Output of a DFT surrogate for real and hypothetical materials (not calculations):

According to ML-r2SCAN with HSE06 band edges, a Si antisite on the Au site in Ag7AuSi2O8 in P1 (remark: further charges may be stable) has a transition level above valence band (+1/0) of 1.4 eV.